Machine-learning estimates for known or invented materials (not calculations).

According to ML-r2SCAN, orthorhombic KRbZrF$_6$ (potassium rubidium zirconium fluoride) in Cmcm, No. 63 (T = 300 K) has an isotopically pure lattice thermal conductivity of 0.95 W/(m K).
According to ML-r2SCAN, orthorhombic ordered Ge$_{0.5}$Si$_{0.5}$N in Pna2$_1$, No. 33 (T = 300 K) has an isotopically pure lattice thermal conductivity of 55 W/(m K).
According to ML-r2SCAN+rVV10, orthorhombic Se$_2$TeZn$_3$ in Cmc2$_1$, No. 36 (temperature: 300) has a mean lattice thermal conductivity with one isotope of each element at 300 K by the Boltzmann equation in r2SCAN of 12.4 W/(m K).
According to ML-r2SCAN, ordered inverse spinel O$_4$SnZn$_2$ in P4$_1$22, No. 91 has a mean lattice thermal conductivity with one isotope of each element at 300 K by the Boltzmann equation in r2SCAN of 10.1 W/(m K).